Properties predicted by machine learning for possibly hypothetical materials (not calculations)

cubic LaMn3AlC4 (space group Fd-3m)
functional: ML-HSE06
μ0M: 0.009 T